Task: estimate the ML-r²SCAN result for NiGa2N2 (space group I4/mmm).
Answer: reflectance (650 nm) 30.2 %

Task: estimate the ML-r2SCAN+rVV10 result for K9Na3In4Sb8 (space group P4/mmm).
Answer: predicted least direct gap with spin-orbit coupling 0.61 eV